Machine-learning estimates, not calculations

Calculations on MnF<sub>2</sub>(110) on an Ag<sub>2</sub>BaSnS<sub>4</sub>(001) substrate with ML-r2SCAN+rVV10 yield a work of separation of 0.62 J/m^2.

With ML-r2SCAN+rVV10, we obtain for a Ga(010) coating on CaO(001) (remark: this method failed a lab check: a work of adhesion's change between two substrates) a work of separation of 0.68 J/m^2.

Calculations on P213 CoSi(100) on Fd-3m TiW(100) [bcc (100)] with ML-r2SCAN+rVV10 yield a work of separation of 4.64 J/m^2.

With ML-r2SCAN+rVV10, we obtain for ZnRh<sub>2</sub>O<sub>4</sub>(100) on a Ba<sub>3</sub>In<sub>2</sub>O<sub>6</sub>(001) substrate a work of separation of 1.83 J/m^2.

With ML-r2SCAN+rVV10, we obtain for Pbam Ca2SnO4(010) on R-3m Cs2O(0001) a work of separation of 0.56 J/m^2.

With ML-r2SCAN+rVV10, we obtain for GdScO<sub>3</sub>(001) on a LaRhO<sub>3</sub>(100) substrate a work of separation of 3.5 J/m^2.

Calculations on Mo(110) on a FeGa<sub>3</sub>(001) substrate with ML-r2SCAN+rVV10 (remark: this method failed a lab check: work of separation) yield a work of separation of 3.87 J/m^2.

With ML-r2SCAN+rVV10, we obtain for Yb(111) on a Ta<sub>3</sub>B<sub>2</sub>(100) substrate a work of separation of 2.45 J/m^2.

With ML-r2SCAN+rVV10, we obtain for P4/mcc NbTe4(100) on Pmn21 WTe2(001) a work of separation of 0.3 J/m^2.

With ML-r2SCAN+rVV10, we obtain for FeRh(100) on a Ti<sub>3</sub>AlC<sub>2</sub>(0001) substrate a work of separation of 4.04 J/m^2.

Calculations on SrIn<sub>2</sub>P<sub>2</sub>(0001) on an InN(0001)A substrate with ML-r2SCAN+rVV10 yield a work of separation of 2.17 J/m^2.

Calculations on ZrRh<sub>3</sub>(100) on an Yb(100) substrate with ML-r2SCAN+rVV10 yield a work of separation of 3.3 J/m^2.

With ML-r2SCAN+rVV10, we obtain for Al(111) on an Y<sub>4</sub>C<sub>5</sub>(010) substrate a work of separation of 2.23 J/m^2.

With ML-r2SCAN+rVV10, we obtain for Be(10-10) on a SnSe(010) (Cmcm) substrate (remark: this method failed a lab check: work of separation) a work of separation of 0.9 J/m^2.

Calculations on Ni<sub>3</sub>Se<sub>2</sub>(01-12) on a TiSi<sub>2</sub>(010) (Cmcm) substrate with ML-r2SCAN+rVV10 yield a work of separation of 2.16 J/m^2.

With ML-r2SCAN+rVV10, we obtain for a Zr(0001) coating on B-terminated TaB<sub>2</sub>(0001) (remark: this method has passed no lab check, and failed one on pairs that react) a work of separation of 6.55 J/m^2.

With ML-r2SCAN+rVV10, we obtain for Ba<sub>2</sub>PCl(10-14) on a Ba<sub>3</sub>In<sub>2</sub>O<sub>6</sub>(001) substrate a work of separation of 0.71 J/m^2.

Calculations on BaTiF<sub>6</sub>(10-10) on a Zr<sub>3</sub>GeO<sub>8</sub>(001) substrate with ML-r2SCAN+rVV10 yield a work of separation of 0.86 J/m^2.

Calculations on Pmmn RuB2(100) on Cmcm Nb2B3(111) with ML-r2SCAN+rVV10 yield a work of separation of 3.66 J/m^2.

With ML-r2SCAN+rVV10, we obtain for ThIr<sub>5</sub>(10-10) on a Ga(100) substrate a work of separation of 3.35 J/m^2.

Calculations on a La(001) coating on AlPO<sub>4</sub>(10−12) with ML-r2SCAN+rVV10 (remark: this method failed a lab check: a work of adhesion's change between two substrates) yield a work of separation of 1.27 J/m^2.

Calculations on TiRe(110) on a Sr<sub>3</sub>P<sub>4</sub>(010) substrate with ML-r2SCAN+rVV10 (remark: this method failed a lab check: work of separation) yield a work of separation of 2.47 J/m^2.

With ML-r2SCAN+rVV10, we obtain for P63/mmc Ti(10-11) on I4/mmm WSi2(001) a work of separation of 4.57 J/m^2.

Calculations on P6422 TaSi2(10-10) on F-43m SiGe(110) with ML-r2SCAN+rVV10 (remark: this method failed a lab check: work of separation) yield a work of separation of 2.61 J/m^2.

With ML-r2SCAN+rVV10, we obtain for P-3m1 HfTe2(0001) on Pm-3m BaMoO3(100) a work of separation of 0.91 J/m^2.

Calculations on Fd-3m LuIr2(100) on P4/mbm YB4(001) with ML-r2SCAN+rVV10 yield a work of separation of 4.54 J/m^2.

With ML-r2SCAN+rVV10, we obtain for P-62m Pt2Ge(10-11) on P-3m1 CaI2(0001) (remark: this method failed a lab check: work of separation) a work of separation of 0.45 J/m^2.

Calculations on a RuAl(110) coating on Ta-terminated Ta<sub>2</sub>N(10−11) with ML-r2SCAN+rVV10 (remark: this method has passed no lab check, and failed one on pairs that react) yield a work of separation of 4.57 J/m^2.

Calculations on Fd-3m ZrW2(100) on P63/mmc Tl(10-10) with ML-r2SCAN+rVV10 yield a work of separation of 2.52 J/m^2.

With ML-r2SCAN+rVV10, we obtain for YZn(110) on a KMnF<sub>3</sub>(100) substrate (remark: this method failed a lab check: work of separation) a work of separation of 2.24 J/m^2.

Calculations on Pnma IrSi(011) on Fm-3m LiH(100) with ML-r2SCAN+rVV10 (remark: this method failed a lab check: work of separation) yield a work of separation of 1.09 J/m^2.

Calculations on MoO<sub>3</sub>(100) on an InPO<sub>4</sub>(011) substrate with ML-r2SCAN+rVV10 yield a work of separation of 0.25 J/m^2.